Crystal & Symmetry & System & Theory & Remark & Result \\
\hline
Sr$_{3}$GaO$_{2}$ & Cmcm, No. 63 & (010) slab & ML-r2SCAN & - & surface formation energy 0.5 J/m² \\
orthorhombic BaSiO3(001)/hexagonal BaNiO3(10-10) & - & - & ML-r²SCAN+rVV10 with HSE06 band edges & - & valence band lineup (film measured from the substrate) -0.2 eV \\
TiZrSb & F-43m & - & ML-r²SCAN, quasi-harmonic to first order & - & r²SCAN orientation-averaged coefficient of linear thermal expansion at 300 K 8 ppm/°C \\
Zr$_{4}$GaN$_{2}$ & Cmcm, No. 63 & (130) slab & ML-RPBE & - & RPBE adsorption energy of N -2.1 eV \\
CsNbS$_{5}$ & P2$_{1}$/c, No. 14 & - & ML-r²SCANh & without LO-TO splitting & top zone-centre optical mode 535 cm⁻¹ \\
ruthenium metal (Ru) & P6$_{3}$/mmc, No. 194 & dilute Co impurity & ML-r2SCAN & - & E$_{sol}$ relative to the pure solute element 0.6 eV \\
AlAs0.9375Sb0.0625/GaAs0.8125Sb0.1875 on GaAs0.625Sb0.375(110) & - & - & ML-HSE06 + spin-orbit coupling & this method failed a lab check & valence band lineup (first layer measured from the second layer) -0.6 eV \\
vanadium (V) & Pm-3n, No. 223 & dilute Y impurity & ML-r2SCAN & - & E$_{sol}$ relative to the pure solute element 2.6 eV \\
orthorhombic Ge$_{2}$ON$_{2}$(100)/orthorhombic CsS(101) heterointerface & - & - & ML-r²SCAN+rVV10 with HSE06 band edges & - & valence band lineup (film measured from the substrate) -2.5 eV \\
SrSc$_{2}$TeSe$_{3}$ & Pnma, No. 62 & - & ML-r2SCAN & - & average LTC at 300 K excluding isotope scattering, from r2SCAN Boltzmann transport calculations 2.1 W m-1 K-1 \\
F-43m TiCoSb(110) on I4/mmm Sr4P2O(001) & - & - & ML-r²SCAN+rVV10 with HSE06 band edges & - & valence band lineup (film measured from the substrate) 0.8 eV \\
β-Ga$_{2}$O$_{3}$/β-Ga$_{1.75}$Al$_{0.25}$O$_{3}$ heterojunction on β-AlIn$_{0.5}$Ga$_{0.5}$O$_{3}$(010) & - & - & an ML model of a dielectric-dependent hybrid + spin-orbit coupling & this method failed a lab check & valence band lineup (first layer measured from the second layer) 0.0 eV \\
In$_{4}$Sn$_{3}$Bi$_{2}$ & C2/m, No. 12 & (11-1) slab & ML-r2SCAN & - & surface formation energy 0.3 J/m² \\
Al2SiO4F2 & Pnma & (100) surface, from the bulk band edges & ML-HSE06 & - & ionization potential 11.4 eV \\
mercury(II) molybdate (HgMoO$_{4}$) & P-1, No. 2 & - & ML-r²SCAN+U & - & bulk modulus B 58 GPa \\
Ag$_{2}$CdSiTe$_{4}$ & I-42m, No. 121 & indium on the cadmium site (InCd) & ML-r²SCAN+rVV10 with HSE06 band edges & further charges may be stable & (+/0) charge transition level above the VBM 1.0 eV \\
amorphous 61.1SiO$_{2}$·22.2Al$_{2}$O$_{3}$·16.7Ta$_{2}$O$_{5}$ & - & - & ML-HSE06 & a learned potential made the glass & estimated band gap including tail states 5.0 eV \\
CuCrP2Te6 & P21/c & (001) surface & ML-r²SCAN+rVV10 & - & ionization potential 5.1 eV \\
CuBeGaS$_{3}$ & P2$_{1}$, No. 4 & - & ML-r²SCAN+rVV10 & - & estimated VBM–CBM gap 2.2 eV \\
Mg10Ga3Sb3 & P-62m & (11-20) surface & ML-r2SCAN & - & work function φ 3.9 eV \\
amorphous 74La$_{2}$O$_{3}$·17Al$_{2}$O$_{3}$·9P$_{2}$O$_{5}$ & - & - & ML-r²SCAN with HSE06's shift & a learned potential made the glass; this method failed a lab check & estimated optical gap E$_{opt}$ from Tauc extrapolation 5.3 eV \\
Sc2Ag2Ge6S19 & P21/c & - & ML-HSE06 & - & estimated VBM–CBM gap 2.4 eV \\
V3Ge on Ga2AsSb(110) & - & - & ML-r2SCAN & - & specific interfacial energy 1.0 J/m² \\
MgScGaO$_{4}$ & R3m, No. 160 & - & ML-r²SCAN, quasi-harmonic to first order & - & r²SCAN orientation-averaged coefficient of linear thermal expansion at 300 K 6 ppm/°C \\